Approximate values: calculated results with some random noise added.

Within approximate DFT-HSE06, the E<sub>bind</sub> (positive means attraction) for Al<sub>Sn</sub>[0] + Al<sub>Sn</sub>[+] ⇌ (Al<sub>Sn</sub>-Al<sub>Sn</sub>)[+] for Al on Sn's site next to Al on Sn's site in rutile SnO2 (P42/mnm) comes to 1.01 eV.
For a system consisting of Bi in place of P at the interface of In0.5Al0.5P on In0.5Ga0.5P(001) (1.55×10¹⁴ per cm²), the approximate DFT-HSE06 segregation energy from bulk In<sub>0.5</sub>Al<sub>0.5</sub>P is -0.19 eV.
With exchange and correlation described by approximate DFT-HSE06, the (2-/3-) triple acceptor level above the valence band for the (V<sub>O</sub>–Hf<sub>La</sub>) defect complex in hexagonal La<sub>2</sub>O<sub>3</sub> (P-3m1, No. 164) is 5.04 eV.
The average segregation energy per defect obtained with approximate DFT-r2SCAN for a Σ5(310) grain boundary in copper with sulfur segregated to interstitial site 1 is about -0.84 eV.
Approximate DFT-HSE06 metastable (0/-) acceptor level below the conduction band for In on Hf's site next to interstitial H in monoclinic HfO2 (P21/c): about 0.02 eV.
Estimated ΔE<sub>v</sub> (InSb relative to In<sub>0.9375</sub>Al<sub>0.0625</sub>As<sub>0.1875</sub>Sb<sub>0.8125</sub>) for the InSb–In<sub>0.9375</sub>Al<sub>0.0625</sub>As<sub>0.1875</sub>Sb<sub>0.8125</sub> heterointerface, pseudomorphic on InSb(001) (remark: a layer has next to no gap) (approximate HSE06 + spin-orbit coupling): about -0.03 eV.
Going by approximate DFT-r2SCAN, the upper-bound migration barrier for 3D percolation for diffusion of interstitial aluminum in orthorhombic Si<sub>2</sub>N<sub>2</sub>O (Cmc2<sub>1</sub>, No. 36, triply positive) should be about 3.71 eV.
Evaluating the barrier height Φ<sub>Bp</sub> for a P2<sub>1</sub>3 RhSi(100) contact on Ia-3 In<sub>2</sub>O<sub>3</sub>(100) (remark: this method failed a lab check: a barrier's change between two metals on one substrate) with approximate r2SCAN+rVV10 with HSE06 band edges gives 2.8 eV.
Note on the (H<sub>i</sub>–N<sub>O</sub>) defect complex in MgO: metastable (3+/2+) triple donor level below the conduction band with approximate DFT-HSE06 is 6.20 eV.
In approximate DFT-r2SCAN, the [0 0 1] migration barrier associated with Ru migration by the interstitial mechanism in GeO2 (P3121, α-quartz, charge +2, unpaired electrons: 2) (remark: If the spin changes on the way, to 4 unpaired electrons, the barrier in r2SCAN could be as low as 0.44 eV; If the spin changes on the way, to 4 unpaired electrons, the barrier in HSE06 could be as low as 0.42 eV) is about 0.31 eV.
The approximate PBE0 number for the E<sub>bind</sub> (positive means attraction) for Mg<sub>Hf</sub>[2-] + V<sub>O</sub>[2+] ⇌ (Mg<sub>Hf</sub>-V<sub>O</sub>)[0] of the (V<sub>O</sub>–Mg<sub>Hf</sub>) defect complex in monoclinic ZrHfO<sub>4</sub> (Pc, No. 7, ordered alloy) is 1.76 eV.
In the case of the (V<sub>O</sub>–Sr<sub>Hf</sub>) defect complex in monoclinic ZrHfO<sub>4</sub> (Pc, No. 7, ordered alloy), the (2-/4-) transition level above the valence band from approximate DFT-HSE06 is 5.41 eV.
In approximate DFT-r2SCAN, the impurity energy at the interface relative to the Ge interior associated with S in place of Ge or Si at the interface of Ge on Si(001) (0.84×10¹⁴ per cm²) is about -0.06 eV.
The E<sub>seg</sub> relative to the bulk obtained with approximate r2SCAN (VASP, relaxed) for sample 14 of silicon contacted by amorphous Ti<sub>0.50</sub>Si<sub>0.50</sub> with the Si atom at site 3 of plane 2 (adjacent to 2 Ti and 4 Si) replaced by Sb is -1.1 eV.
